CuCaK2Br5 (#36) | ML-r2SCAN+rVV10 | hole mass (along c): 9 m_e
Rh6ZnMnZr2Ca2 (#160) | ML-r2SCAN meta-GGA | absorption of a small sphere in water (400 to 700 nm): 15 μm²/μm³
K8CoRuO16 (P1) | ML-r2SCAN+U | net magnetic moment: 0.03 μB/atom
Sr3AlAs3 (Cmce) | ML-r2SCAN+rVV10 | vibrational free energy (1000 K): -438 meV/atom
Rh3Sb (#63) | ML-r2SCAN meta-GGA | states at the Fermi level: 0.8 per eV per atom
Al2ZnTi9 (#123) | ML-r2SCAN meta-GGA | highest plasma frequency: 2.6 eV
Cu2SrAsC (#63) | ML-r2SCAN meta-GGA | interband ε2 (0.5 eV): 34
Sn2Ag2TlAlGe3 (#156) | ML-r2SCAN meta-GGA | elastic constant (C13): 35 GPa
BaNi3P4O14 (#14) | ML-r2SCAN+U shifted to the HSE06 gap | direct absorption at 589 nm: 0 per μm
K2PdSe2 (Immm) | ML-r2SCAN+rVV10 | highest phonon frequency: 249 cm-1
Zr8O3NS3 (R-3m) | ML-r2SCAN meta-GGA | daylight through a 10 nm film: 26 %
Zn2Au2Y2LaSb4 (#71) | ML-r2SCAN meta-GGA | interband ε2 (2 eV): 18
ScSn3 (P4mm) | ML-r2SCAN meta-GGA | rms Fermi velocity: 7.3 ×10⁵ m/s
VNbCa2O6 (#2) | ML-r2SCAN+U | elastic constant (C33): 315 GPa
Mg4Si2AgAu (#166) | ML-r2SCAN meta-GGA | transverse sound speed: 2.4 km/s
Tl2Pd3(P2O7)2 (Cmc21) | ML-r2SCAN meta-GGA | distance to the next conduction band: 0.0 eV